orthorhombic ordered As2NOBr0.5Cl0.5 [Pnma] by ML-r2SCAN+rVV10 shifted to the HSE06 gap -> estimated absorption onset energy minus bandgap 0.214 eV
Ni(P2)2F2 [Pca21] by ML-r2SCAN+rVV10 shifted to the HSE06 gap -> estimated absorption onset energy minus bandgap 0.175 eV
K3B7O12 [P-1] by ML-r2SCAN shifted to the HSE06 gap -> estimated absorption onset energy minus bandgap 0.688 eV
tetragonal FeRa2SbO6 [I4/mmm] by ML-r2SCAN shifted to the HSE06 gap -> estimated absorption onset energy minus bandgap 0.327 eV
monoclinic GaInZnS4 [P21/m] by ML-r2SCAN+rVV10 shifted to the HSE06 gap -> estimated absorption onset energy minus bandgap 0.201 eV
monoclinic ScSiTaO6 [Cm] by ML-r2SCAN shifted to the HSE06 gap -> estimated absorption onset energy minus bandgap 0.443 eV
monoclinic CsEuSe2O8 [C2/m] by ML-r2SCAN shifted to the HSE06 gap -> estimated absorption onset energy minus bandgap 0.074 eV
monoclinic C18H14N4OS [P21] by ML-r2SCAN+rVV10 shifted to the HSE06 gap -> estimated absorption onset energy minus bandgap 0.039 eV
monoclinic Cu4Al6Ca3Na3Te16 [Cc] by ML-r2SCAN+rVV10 shifted to the HSE06 gap -> estimated absorption onset energy minus bandgap 0.236 eV
MgP2O6 [C2221] by ML-r2SCAN shifted to the HSE06 gap -> estimated absorption onset energy minus bandgap 0.868 eV
HgGe2Br4 [R-3m] by ML-r2SCAN+rVV10 shifted to the HSE06 gap -> estimated absorption onset energy minus bandgap 0.321 eV
rhombohedral NdLiS2 [R-3m] by ML-r2SCAN+rVV10 shifted to the HSE06 gap (remark: 4f levels left out) -> estimated absorption onset energy minus bandgap 0.894 eV
triclinic Pt14H13N3O4S2 [P-1] by ML-r2SCAN+rVV10 shifted to the HSE06 gap -> estimated absorption onset energy minus bandgap 0.290 eV
Rb2AgSbI6 [R3] by ML-r2SCAN+rVV10 shifted to the HSE06 gap -> estimated absorption onset energy minus bandgap 0.618 eV
trigonal Ge3Te4O2 [P-3] by ML-r2SCAN shifted to the HSE06 gap+SOC -> estimated absorption onset energy minus bandgap 0.440 eV
monoclinic Co2NiAsO6 [C2] by ML-r2SCAN+U shifted to the HSE06 gap -> estimated absorption onset energy minus bandgap 0.122 eV